Neural-network predictions for materials that may not exist.

Calculations on Y7Mg5FeAgPd4 in P3m1 with ML-r²SCAN yield a bulk modulus B of 65 GPa.
Calculations on intermetallic BaSrAu2Pd2 in P-3m1 with ML-r²SCAN yield a bulk modulus B of 55 GPa.
With ML-r2SCAN+rVV10, we obtain for Y6As2Te3S in C2/m a bulk modulus B of 77 GPa.
With ML-r²SCAN, we obtain for the rubidium barium tungsten oxide Rb2BaW2O8 in R-3m a bulk modulus B of 37 GPa.
Calculations on intermetallic Ca12Ni6Al in Im-3 with ML-r²SCAN yield a bulk modulus B of 31 GPa.
Calculations on InCa3As2 in I4mm with ML-r²SCAN yield a bulk modulus B of 44 GPa.
Calculations on intermetallic Ba3Mg4Au4 in I-43m with ML-r²SCAN yield a bulk modulus B of 41 GPa.
Calculations on Y6Sn3TeSe2 in C2/m with ML-r2SCAN+rVV10 yield a bulk modulus B of 62 GPa.
Calculations on the cerium sodium manganese oxide CeNa3Mn4O12 in Im-3 with ML-r2SCAN+U yield a bulk modulus B of 193 GPa.
Calculations on Mg3CrRh2Sn3 in P-62m with ML-r²SCAN yield a bulk modulus B of 90 GPa.
Calculations on Gd3DyFe2Co3B18 in Pbam with ML-r²SCAN yield a bulk modulus B of 214 GPa.
Calculations on intermetallic Sr2Mn4GaSn3 in P-4m2 with ML-r²SCAN yield a bulk modulus B of 53 GPa.
With ML-r²SCAN, we obtain for Li2Co3Sn in P63/mmc a bulk modulus B of 84 GPa.
With ML-r²SCAN, we obtain for the nickel bismuth niobium oxide NiBi2Nb2O9 in Cmc21 a bulk modulus B of 87 GPa.
With ML-r²SCAN, we obtain for W3CrB2 in Fmm2 a bulk modulus B of 313 GPa.
With ML-r2SCAN+rVV10, we obtain for KP5 in Pmc21 a bulk modulus B of 20 GPa.
With ML-r²SCAN, we obtain for intermetallic LuPu3 in P63/mmc a bulk modulus B of 39 GPa.
Calculations on the yttrium cobalt germanide YCoGe3 in Cmmm with ML-r²SCAN yield a bulk modulus B of 106 GPa.
Calculations on Pu6TiMn2AlC11 in P63/mmc with ML-r²SCAN yield a bulk modulus B of 139 GPa.
With ML-r²SCAN, we obtain for ScMn6Sn2W in Cmmm a bulk modulus B of 81 GPa.
Calculations on intermetallic Ce2CuAu3Ga4 in P-4m2 with ML-r²SCAN yield a bulk modulus B of 98 GPa.
Calculations on the tantalum oxide Ta7O17 in Pmmm with ML-r²SCAN yield a bulk modulus B of 211 GPa.
Calculations on Hf2SiN in P63/mmc with ML-r²SCAN yield a bulk modulus B of 189 GPa.
With ML-r²SCAN, we obtain for intermetallic BaMgAuZn in F-43m a bulk modulus B of 39 GPa.
With ML-r²SCAN, we obtain for intermetallic IrPt2Zn3 in Cmmm a bulk modulus B of 209 GPa.
With ML-r²SCAN, we obtain for Sr4Y15In3Pt3Au7 in Pmm2 a bulk modulus B of 60 GPa.
With ML-r2SCAN+rVV10, we obtain for the calcium tin nitride Ca2SnN6 in C2/m a bulk modulus B of 75 GPa.
With ML-r²SCAN, we obtain for BaMgPF in P4/nmm a bulk modulus B of 53 GPa.
With ML-r²SCAN, we obtain for Hf6Sn2B in P-62m a bulk modulus B of 132 GPa.
Calculations on the yttrium calcium indium oxide YCa2InO4 in P-3m1 with ML-r²SCAN yield a bulk modulus B of 98 GPa.
With ML-r²SCAN, we obtain for sodium yttrium orthosilicate (NaYSiO4) in Pnma a bulk modulus B of 104 GPa.
With ML-r²SCAN, we obtain for Rb3LaTaHSO5 in Cm a bulk modulus B of 44 GPa.